# Predictions of a model fitted to DFT for possibly hypothetical materials

Compound, Space group, Case, Theory, Remark, Result
cubic dimagnesium silicide, -, "pair of Si_Mg and Mg_Si antisite defects, charge: 0", ML-r2SCAN, -, formation energy of a close antisite pair 3.6 eV
LaFeCoC2(1 0 1) surface, #119, -, ML-r2SCAN, -, F adsorption energy (r2SCAN) -2.3 eV
Zr-Al-Ti-O glass (cation ratio Zr:Al:Ti = 74:16:10), -, -, ML-r2SCAN with HSE06's shift, a learned potential made the glass; this method failed a lab check, predicted Tauc-plot optical bandgap 4.5 eV
MgRhNiCd, #216, -, ML-r2SCAN, -, formation enthalpy -0.2 eV atom⁻¹